Estimates for ideal, clean interfaces

At the surrogate r2SCAN+rVV10 level, a fcc Cu(100)/tetragonal NbP(101) stack shows a W_sep of 3.09 J/m². According to surrogate r2SCAN+rVV10, an orthorhombic BaAg2(011)/hexagonal Sc2O2S(0001) stack (remark: this method failed a lab check: work of separation) has a W_sep of 0.69 J/m².